Estimates for ideal, clean interfaces

crystal, method, remark, result
TiO2(110) [P4_2/mnm] covered by TaN(10-11) [P-62m], ML-predicted r²SCAN+rVV10, this method failed a lab check: work of separation, work of separation (WoS) 1.67 J/m^2
orthorhombic GeSe(100) covered by chalcopyrite-type CuPN2(101), ML-predicted r²SCAN+rVV10, -, work of separation (WoS) 0.97 J/m^2
orthorhombic Ag2GeS3(100) covered by tetragonal Ti5Si4(001), ML-predicted r²SCAN+rVV10, this method failed a lab check: work of separation, work of separation (WoS) 2.25 J/m^2
trigonal Co2AlSi2(01-11) covered by L12 NbRh3(110), ML-predicted r²SCAN+rVV10, -, work of separation (WoS) 4.58 J/m^2
Pm-3m Ba3SnO(110) on C2/m CoGe(001), ML-predicted r²SCAN+rVV10, -, work of separation (WoS) 1.75 J/m^2
Pm-3n Nb3Te(110) on P63/mmc Pt2B(0001), ML-predicted r²SCAN+rVV10, -, work of separation (WoS) 4.69 J/m^2
rhombohedral GeTe(11-20) covered by CsCl-type SmRh(110), ML-predicted r²SCAN+rVV10, this method failed a lab check: work of separation, work of separation (WoS) 1.81 J/m^2
hexagonal Tb(0001) covered by orthorhombic Ti6Ge5(010), ML-predicted r²SCAN+rVV10, -, work of separation (WoS) 2.97 J/m^2
hexagonal BaAgP(0001) covered by bcc Li(110), ML-predicted r²SCAN+rVV10, this method failed a lab check: work of separation, work of separation (WoS) 0.76 J/m^2
chalcopyrite AgGaTe2(110) covered by tetragonal TaMoN(001), ML-predicted r²SCAN+rVV10, this method failed a lab check: work of separation, work of separation (WoS) 0.97 J/m^2
Au(001) on a Li3PO4(110) substrate, ML-predicted r²SCAN+rVV10, this method failed a lab check: a work of adhesion's change between two substrates, interfacial cleavage energy 0.51 J/m^2
R32 Ni3Se2(11-20) on Pnnm Zr2Se(110), ML-predicted r²SCAN+rVV10, -, work of separation (WoS) 3.49 J/m^2
Fm-3m SnF3(100) on Pm-3m SrTiO3(100), ML-predicted r²SCAN+rVV10, -, work of separation (WoS) 1.06 J/m^2
hexagonal Cr2AlC(10-10) covered by monoclinic TiO(20-1), ML-predicted r²SCAN+rVV10, -, work of separation (WoS) 1.79 J/m^2
cubic Ni3Ge(100) covered by orthorhombic BaPd(010), ML-predicted r²SCAN+rVV10, -, work of separation (WoS) 2.09 J/m^2
cubic GaAs(100) covered by hexagonal PtSb(10-10), ML-predicted r²SCAN+rVV10, this method failed a lab check: work of separation, work of separation (WoS) 1.2 J/m^2